Surrogate-model predictions

Task: estimate the ML-estimated r2SCAN+rVV10 result for Ti2GaC(0001) (P6_3/mmc)/GeSb2Te4(0001) (R-3m) (remark: this method failed a lab check: work of separation).
Answer: interface separation energy 2.4 J m-2